Machine-learning estimates, not calculations

formula, functional, remark, separation work [J/m^2]
R32 Ni3S2(10-11) on Fm-3m MnO(100), ML-r2SCAN+rVV10, this method failed a lab check: work of separation, 0.9
orthorhombic BaPd (111)/fluorite-type PtIn2 (110) stack, ML-r2SCAN+rVV10, -, 1.5
tetragonal Mo2N (001)/TiAl3-type NbGa3 (001) stack, ML-r2SCAN+rVV10, -, 3.2
MgCu2-type HfMo2 (110)/cubic LaRu2 (100) stack, ML-r2SCAN+rVV10, -, 4.3
cubic YPd3 (110)/tetragonal TaAs (001) stack, ML-r2SCAN+rVV10, -, 4
orthorhombic HfSi (210)/ferroelectric orthorhombic HfO2 (100) stack, ML-r2SCAN+rVV10, this method failed a lab check: work of separation, 1.7
tetragonal Bi2O2Se (112)/cubic Ge (110) stack, ML-r2SCAN+rVV10, -, 0.9
tetragonal PrOBr (001)/hexagonal SrIn2P2 (0001) stack, ML-r2SCAN+rVV10, -, 0.5